Estimates for ideal, clean interfaces

interface between Sb(0001) and CaSnO3(001); ML-predicted r²SCAN+rVV10 (remark: this method failed a lab check: a work of adhesion's change between two substrates); interfacial work of separation 0.4 J/m^2
hexagonal NbN(10-10) on hexagonal La(0001); ML-predicted r²SCAN+rVV10; interfacial work of separation 2.7 J/m^2
Fm-3m YSe(100) on R-3m Ba3Nb2O8(01-12); ML-predicted r²SCAN+rVV10 (remark: this method failed a lab check: work of separation); interfacial work of separation 0.9 J/m^2
PtTe2(0001) on cubic GeTe(100); ML-predicted r²SCAN+rVV10 (remark: this method failed a lab check: work of separation); interfacial work of separation 0.4 J/m^2
V3B2(110) on LaMg2(111); ML-predicted r²SCAN+rVV10; interfacial work of separation 3.2 J/m^2
KAs(001) on InBr(010); ML-predicted r²SCAN+rVV10; interfacial work of separation 0.4 J/m^2
TiSi2(001) [Fddd] on NbIr(100); ML-predicted r²SCAN+rVV10; interfacial work of separation 4.8 J/m^2
Mn5Ge3(10-10) on SrTl(111); ML-predicted r²SCAN+rVV10; interfacial work of separation 1.6 J/m^2
Cs2HgO2(101) on MgB4(100); ML-predicted r²SCAN+rVV10; interfacial work of separation 1.3 J/m^2
Zn(0001) on AlNbO4(20-1); ML-predicted r²SCAN+rVV10 (remark: this method failed a lab check: work of separation); interfacial work of separation 0.3 J/m^2
TaSi2(0001) on TiSe2(0001); ML-predicted r²SCAN+rVV10; interfacial work of separation 1 J/m^2
Ba2Nb5O9(001) on Bi2O3(010); ML-predicted r²SCAN+rVV10 (remark: this method failed a lab check: work of separation); interfacial work of separation 0.7 J/m^2